Neural-network predictions.

ML-DFT-r2SCAN run on Mg3Y2GeS8 in Fd-3m finished: mean lattice thermal conductivity with one isotope of each element at 300 K by the Boltzmann equation in r2SCAN = 4 W/(m K)
ML-r²SCAN+rVV10 run on Ag(111) on top of ThH2-type Pt2Si(101) (remark: this method failed a lab check) finished: work of separation = 2.3 J/m²
ML-DFT-r2SCAN run on B2CS in I-42d (remark: without LO-TO splitting) finished: highest zone-center phonon = 1040 cm-1
ML-r²SCAN+rVV10 with HSE06 band edges run on Ir(111) on top of In2O3(0001) (corundum type) finished: electron barrier = 0.4 eV
ML-r²SCAN+rVV10 run on amorphous Al46Si31Fe23 oxide (remark: a learned potential made the glass) finished: formation energy = -2.9 eV/atom
ML-DFT-r2SCAN run on crystalline Pt3Nb on amorphous Al2O3 with 2 O/nm² between them (remark: a learned potential made the glass) finished: unrelaxed work of separation = 2.6 J/m²
ML-DFT-r2SCAN run on amorphous SiO2/HfO2 stack with an oxide layer whose cations are 75% dysprosium and 25% indium (remark: a learned potential made the glass; this method failed a lab check; the HfO2 is largely crystalline) finished: threshold shift = -0.32 V
ML-r²SCAN+rVV10 with HSE06 band edges run on LaAs2 in P21/c, substitutional P impurity at the As site, in the growth that favours it most (remark: further charges may be stable) finished: formation energy with Fermi level in mid gap = 0.1 eV
ML-DFT-r2SCAN run on Ba2Mg3InAg2Au8 in P-4m2 finished: bulk modulus = 68 GPa
ML-r²SCAN+rVV10 run on AgBSe2 in I-42d, (110) surface finished: ionization potential = 5.6 eV
ML-r²SCAN+rVV10 run on Au2MgGeSe4 in I-4 finished: formation energy = -0.4 eV/atom
ML-DFT-HSE06 run on KTlF2 in P21/m, (111) surface, from the bulk band edges finished: ionization potential = 5.4 eV
ML-HSE06 with spin–orbit coupling run on InxAl1−xP (x = 0.75)/HgSe grown on In0.875Al0.125As(001) (remark: this method failed a lab check) finished: electron barrier from the first layer into the second = -1.3 eV
ML-r²SCAN with HSE06's shift run on glassy Si0.51La0.35P0.14O1.895 (remark: a learned potential made the glass; this method failed a lab check) finished: predicted Tauc gap = 6.6 eV
ML-r²SCAN+rVV10 run on SbV3O10 in P-4m2 finished: electron effective mass = 1.8 m_e
ML-r²SCAN with hybrid band edges run on a-Ge0.8Hf0.2O1.45N0.36 on GaN (remark: a learned potential made the glass; this method failed a lab check) finished: electron barrier = 1.0 eV